Rough figures, taken from calculations and perturbed at random

Si2Ti [Fddd, #70], vacancy-assisted diffusion of substitutional vanadium on Ti sites, C54 by approximate r²SCAN -> migration barrier along [0 1 1] 4.13 eV